Q: What does ML-r2SCAN give for CoFe₂Pt (I4/mmm)?
A: The plasma frequency ωp is 6.36 eV.

Q: What does ML-r2SCAN+rVV10 give for TaLaNi (R-3m)?
A: The plasma frequency ωp is 3.17 eV.

Q: What does ML-r2SCAN+rVV10 give for O₂P₂Sb₃ (C2/m)?
A: The plasma frequency ωp is 3.08 eV.

Q: What does ML-r2SCAN give for Ge₆TaTi₂ (C222)?
A: The plasma frequency ωp is 4.36 eV.

Task: estimate the ML-r2SCAN result for Ge₃La₂Pt₄Rh (P4̄m2).
Answer: plasma frequency ωp 3.46 eV

Task: estimate the ML-r2SCAN result for V6NiPt8Rh4 (C2/m).
Answer: plasma frequency ωp 2.72 eV

Q: What does ML-r2SCAN give for TaVPd6 (P4/mmm)?
A: The plasma frequency ωp is 2.61 eV.

Q: What does ML-r2SCAN give for GaPdY₂ (Amm2)?
A: The plasma frequency ωp is 3.27 eV.

Task: estimate the ML-r2SCAN result for gamma-Al₁₂Mg₁₇.
Answer: plasma frequency ωp 4.34 eV

Q: What does ML-r2SCAN give for IrNb₃Rh₂ (P4/mmm)?
A: The plasma frequency ωp is 7.23 eV.

Q: What does ML-r2SCAN give for Ag₅Pd₄ (Immm)?
A: The plasma frequency ωp is 5.83 eV.

Q: What does ML-r2SCAN give for AgIr₆La₆Mo₃Os (Imm2)?
A: The plasma frequency ωp is 2.54 eV.

Task: estimate the ML-r2SCAN result for TaMo3W7 (P3).
Answer: plasma frequency ωp 6.34 eV

Q: What does ML-r2SCAN+rVV10 give for ScSr₄Te₅ (I4/mmm)?
A: The plasma frequency ωp is 1.56 eV.

Q: What does ML-r2SCAN give for AlFeGe₄Ti₁₂V (Pmmm)?
A: The plasma frequency ωp is 1.85 eV.

Task: estimate the ML-r2SCAN result for Pd₂Sc₈Zn (Cm).
Answer: plasma frequency ωp 1.39 eV

Q: What does ML-r2SCAN give for Fe₂Mg₄Rh₁₀Y₃ (P4mm)?
A: The plasma frequency ωp is 3.78 eV.

Task: estimate the ML-r2SCAN result for Na2NiIr4P3 (P-4m2).
Answer: plasma frequency ωp 2.81 eV

Q: What does ML-r2SCAN give for Ca₃P₃Pt₂ (Cmcm)?
A: The plasma frequency ωp is 2.65 eV.

Q: What does ML-r2SCAN give for Ba₂IrSn₈Zn (Cmcm)?
A: The plasma frequency ωp is 3.37 eV.

Task: estimate the ML-r2SCAN+rVV10 result for Bi₃CCaMg₇ (C2).
Answer: plasma frequency ωp 2.57 eV

Q: What does ML-r2SCAN give for La2FeCoGe4 (Amm2)?
A: The plasma frequency ωp is 1.91 eV.

Task: estimate the ML-r2SCAN result for CuScRhSe4 (Imma).
Answer: plasma frequency ωp 2.02 eV

Task: estimate the ML-r2SCAN+rVV10 result for BaAu2BiSb (P21/m).
Answer: plasma frequency ωp 3.81 eV

Q: What does ML-r2SCAN give for Al₄W₅ (P6₃/mcm)?
A: The plasma frequency ωp is 3.43 eV.

Task: estimate the ML-r2SCAN result for BaTiIr4La2 (P-6m2).
Answer: plasma frequency ωp 3.01 eV

Q: What does ML-r2SCAN give for As₄Ge₃Mo₅SiV (Imm2)?
A: The plasma frequency ωp is 2.26 eV.

Q: What does ML-r2SCAN give for AlCa₂Zn₆ (C2/m)?
A: The plasma frequency ωp is 5.02 eV.

Q: What does ML-r2SCAN, from the Fermi surface give for ScSn₃ (Pm3̄m)?
A: The average Drude plasma frequency is 7.14 eV.

Task: estimate the ML-r2SCAN result for Al₈Li₄Ti (I4/mmm).
Answer: plasma frequency ωp 3.77 eV

Task: estimate the ML-r2SCAN result for Hf₄Ir₇Mo₂Si₃Ta₂ (R3).
Answer: plasma frequency ωp 2.18 eV

Task: estimate the ML-r2SCAN result for Al₂HfV (P4/mmm).
Answer: plasma frequency ωp 3.64 eV